Estimates, from a fitted model

Each compound, then its ML-estimated heat of formation [eV/atom]
Cs3Li(MoO4)2: -2.25
Li₃TlF₆: -2.67
NdDyAlAsO₇: -3.14
K4Zn3Pt2I12Cl6: -0.99
GdCoO2.6712Se0.2968: -2.50
Ca₅Al₃: -0.27
SnGeO4: -1.96
VN₂: -0.56
Er₅Si₃: -0.84
Cs₃EuCl₆: -2.38
Ti₂MnPt: -0.62
LuAgF₄: -3.23
Nb3.83Ge0.17: -0.07
NaH2NO3: -0.90
BaFe: 0.19
Te₃B₂: 0.06
Sr3Si2O7: -3.40
CuTi₂O₅ (Cmcm, No. 63): -2.68
W₂O: -0.60
Cs3ScF6 (P21/c): -3.56
CeCl₂O₆F₂: -1.31
Y₂Zn₇: -0.39
BaOs₄In₁₂: -0.13
CoHg3: 0.10